Estimates, from a fitted model

Columns: ML-estimated atomic volume [Å³]; ML-estimated Young's modulus [GPa]
Sc7Fe3IO13 12.77 157
aluminum bismuth bromide AlBi4Br4 35.3 19.3
strontium neodymium zinc sulfide SrNd2ZnS5 22.4 87
Ge2AuO4 13.82 79
Nd2Au5H7C4O14 12.79 39.5
Na4S4Ge 22.6 30.9
CeTbS3 23.1 92
zinc ruthenium vanadium oxide ZnRuVO4 10.93 147
intermetallic PrTi0.92Nb0.08Sn 24.9 93
Nb3S12Br 23.5 31.8
CrO14SiTbW3 13.21 135
LaAlRh 20.9 83
barium terbium copper selenide BaTbCuSe3 25.8 67
ytterbium silicide Yb5Si3 (I4/mcm, #140) 24.2 82
Si4H6DyFO6 13.32 35.9
SbTe2H12C6I3 16.72 13.2
Sm2RbH3Se5 24.3 33.3
Nb2Hg2O7 13.13 131
FeInC5Cl3O5 20.0 18.7
LaZnAgTe3 29.2 49.0
AlMn4Si1.9Ge0.1 12.64 218
SrLiY9O15 13.95 168
CuAs7NS7Br 23.9 29.6
intermetallic Y2Cr2Pb 22.8 82
intermetallic ZrNiPb 19.69 158
holmium osmium antimonide Ho6OsSb2 26.1 95
Rb2Mn2Be3F12 13.77 62
Sr3LiSi2O8Cl2 (C2/c, #15) 15.48 88
PtH10Si6N4Cl4 15.78 21.0
Gd9S5N5 19.45 140
NaFe1.84V0.16PO12S2 12.18 92
intermetallic Au3Ga7Tm 17.85 103